RaHgF4 in C2/c; ML-r2SCAN; electron effective mass m* 0.62 m_0